Estimates, from a fitted model

# ML-estimated band gap E_g [electronvolts]; ML-estimated compression modulus [GPa]; ML-estimated volume per atom [Å³]; ML-estimated thermal conductivity λ [W/mK]; ML-estimated Vickers hardness H_V [GPa]
Zn2BiPO6, 3.31, 87, 12.43, 1.67, 4.98
Ag6MnO8Se, 1.26, 84, 13.87, 0.97, 2.36
R-3 AuBr2.8F0.2, 1.44, 14.0, 29.8, 0.457, 0.69
Mn0.98Mg0.02Te, 1.68, 38.0, 26.5, 2.29, 1.19
Cmcm AlScSe3, 1.93, 37.2, 24.5, 2.26, 2.44
Ga0.2Y0.8CrS3, 1.22, 87, 19.26, 1.60, 4.99
InO, 1.75, 93, 17.51, 21.2, 4.64
LiGa0.8In0.2Te2, 1.91, 30.4, 29.7, 2.82, 1.84